Estimates, from a fitted model

Columns: ML-estimated lattice constant [Angstrom]; ML-estimated Debye characteristic temperature [K]; ML-estimated enthalpy of formation [eV atom⁻¹]
Sr₃CoRhO₆ (R-3c, #167): 9.96 344 -2.27
Dy₄MgSc (F-43m, #216): 8.48 189 -0.07
Cu₂ZnSn₀.₆₃Si₀.₃₇Se₄ (I-42m, #121): 5.664 255 -0.49
Mo₀.₇Ga₀.₃ (Fm-3m, #225): 6.41 456 -0.14
PrCd₃ (Fm-3m, #225): 7.42 201 -0.36
YGaCo₀.₈₄Ni₁.₁₆ (Fm-3m, #225): 7.21 322 -0.53
CaBi₂S₂F₄ (I4/mmm, #139): 4.138 242 -2.20
Cu₂PdSnSe₄ (I-4, #82): 5.629 223 -0.34
Hg₃AsO₄F (P6₃mc, #186): 8.18 173 -0.99
Mn(BV)2 (P4/mbm): 5.509 804 -0.69
In₆RhTe₂ (P-62m, #189): 7.53 171 -0.33
LaAg₂ (I4/mmm, #139): 4.233 173 -0.26
Na₀.₅K₀.₅F (Fm-3m, #225): 4.946 395 -2.96
Co0.49Mn2.51W (F-43m): 6.86 388 -0.04
Cs5Ti6Se27Cu (P31c): 11.45 166 -0.94
Li9NO3 (Pm-3m): 4.692 797 -1.52
SrMnGe4O10 (P4/ncc): 8.20 365 -2.20
Cd₇O₃ (P6₃22, #182): 6.50 198 -0.65
W₀.₂₄Mo₀.₇₆B₂ (P6₃/mmc, #194): 3.014 707 -0.39
B3Pd2 (P63/mmc): 3.461 438 -0.17
Cd₃Er₂Te₇ (P6₃, #173): 8.77 166 -0.90
ZrFe3B4 (P63/m): 6.088 680 -0.54
Mn₃Co₀.₁₆Pd₀.₉₃O₀.₈₄ (Pm-3m, #221): 4.149 352 -0.79
Si0.7Ge0.3C (F-43m): 4.482 953 -0.23